# A fitted model's guesses for possibly hypothetical materials (not calculations)

Compound & Method & Remark & Estimated optical gap E$_{opt}$ from Tauc extrapolation [eV] \\
\hline
amorphous BTaPSiO$_{x}$N$_{y}$ (B:Ta:P:Si = 55:20:14:11, O:N = 85:15) & ML-r²SCAN with HSE06's shift & a learned potential made the glass; this method failed a lab check & 4.42 \\
amorphous Al66Mg17Ge11Si6 oxide & ML-r²SCAN with HSE06's shift & a learned potential made the glass; this method failed a lab check & 4.92 \\
amorphous Ga$_{0.58}$S$_{0.42}$ & ML-r²SCAN with HSE06's shift & a learned potential made the glass; this method failed a lab check & 1.36 \\
amorphous Zr71Si25Hf4 oxide & ML-r²SCAN with HSE06's shift & a learned potential made the glass; this method failed a lab check & 5.30 \\
amorphous Hf$_{0.55}$Al$_{0.45}$O$_{1.775}$ & ML-r²SCAN with HSE06's shift & a learned potential made the glass; this method failed a lab check & 5.70 \\
amorphous Sn$_{0.9}$Al$_{0.1}$O$_{1.95}$ & ML-r²SCAN with HSE06's shift & a learned potential made the glass; this method failed a lab check & 2.30 \\
amorphous Ge$_{0.59}$Sr$_{0.41}$O$_{1.59}$ & ML-r²SCAN with HSE06's shift & a learned potential made the glass; this method failed a lab check & 4.45 \\
amorphous Ta$_{0.13}$Te$_{0.87}$ & ML-r²SCAN with HSE06's shift & a learned potential made the glass; this method failed a lab check & 0.70 \\
amorphous Sb$_{0.08}$Te$_{0.52}$Se$_{0.4}$ & ML-r²SCAN with HSE06's shift & a learned potential made the glass; this method failed a lab check & 0.66 \\
amorphous B$_{0.57}$Si$_{0.36}$P$_{0.07}$O$_{1.75}$ & ML-r²SCAN with HSE06's shift & a learned potential made the glass; this method failed a lab check & 8.04 \\
amorphous Al52As18In30 & ML-r²SCAN with HSE06's shift & a learned potential made the glass; this method failed a lab check & 1.32 \\
amorphous Si$_{0.96}$K$_{0.04}$O$_{1.94}$ & ML-r²SCAN with HSE06's shift & a learned potential made the glass; this method failed a lab check & 7.81 \\
amorphous Mo71Ge29 oxide & ML-r²SCAN with HSE06's shift & a learned potential made the glass; this method failed a lab check & 4.07 \\
amorphous Mg85As15 oxide & ML-r²SCAN with HSE06's shift & a learned potential made the glass; this method failed a lab check & 4.11 \\
amorphous Pb$_{0.68}$La$_{0.17}$Sr$_{0.15}$O$_{1.085}$ & ML-r²SCAN with HSE06's shift & a learned potential made the glass; this method failed a lab check & 2.56 \\
amorphous As$_{0.07}$P$_{0.16}$Te$_{0.77}$ & ML-r²SCAN with HSE06's shift & a learned potential made the glass; this method failed a lab check & 0.53 \\